Rough figures, taken from calculations and perturbed at random.

Turning to GaSb/In₀.₅₆₂₅Al₀.₄₃₇₅As, coherently strained to (001)-oriented GaSb, the approximate HSE06 with spin–orbit coupling band offset CBM(second layer) − CBM(first layer) amounts to about -0.17 eV.
The approximate r2SCAN+rVV10 with HSE06 band edges band offset VBM(bottom layer) − VBM(top layer) for the HfSeS/MoSe₂ vdW heterojunction (remark: this method failed a lab check: barrier for holes) is 0.7 eV.
Within the approximate r2SCAN+rVV10 with HSE06 band edges approximation, the band offset CBM(film) − CBM(substrate) for a trigonal MgAl₂C₂(0001)/tetragonal RbAgO(100) stack takes the value about 1.09 eV.
The approximate r2SCAN+rVV10 with HSE06 band edges prediction for the band offset CBM(top layer) − CBM(bottom layer) of BiI3 on BiClTe is -0.44 eV.
Within approximate HSE06, the pair binding energy (positive = bound) for neutral defects for a titanium dopant on a hafnium site complexed with a sulfur dopant on an oxygen site in m-HfO₂ comes to 0.9 eV.
Method: approximate HSE06; property: dopant segregation energy (interface minus Si bulk); structure: the Ge/Si(111) heterostructure with an interfacial Ge or Si atom replaced by B (1.95·10¹⁴ at./cm²); value: -0.5 eV.
The donor ionization energy (0/+1) that approximate HSE06 assigns to an oxygen interstitial defect complexed with a boron dopant on a silicon site in β-Si₃N₄ (remark: B_Si–O_i(+1) can rearrange into a lower defect; B_Si–O_i(0) can rearrange into a lower defect; B_Si–O_i can rearrange into a lower defect) is about 5.12 eV.
Approximate r2SCAN puts the dopant energy difference (Si₀.₅Ge₀.₅ interior minus Si interior) for an interfacial Tl_Ge or Tl_Si defect in the Si₀.₅Ge₀.₅/Si(001) heterostructure (1.69·10¹⁴ at./cm²) (remark: the alloy is an ordered stand-in) at -0.29 eV.
Going by approximate HSE06, the dopant energy in bulk Al₀.₂₅Ga₀.₇₅As relative to bulk GaAs for Al₀.₂₅Ga₀.₇₅As on (001) GaAs with N substitution for As at the interface (1.56·10¹⁴ at./cm²) should be about -0.3 eV.
The band offset CBM(second layer) − CBM(first layer) that approximate HSE06 with spin–orbit coupling assigns to Al0.125Ga0.875As0.4375Sb0.5625/Al0.875Ga0.125As0.4375Sb0.5625 on InP(001) is 0.24 eV.
What does approximate r2SCAN give for the pair binding energy (positive = bound) for F_O[+1] + S_O[+2] → (F_O-S_O)[+3] of F on O's site next to S on O's site in β-Ga2O3 (C2/m)? -0.19 eV.
Turning to the palladium–vacancy pair moving on the nickel sublattice in Ni, the approximate r2SCAN 3D migration barrier amounts to about 1.1 eV.
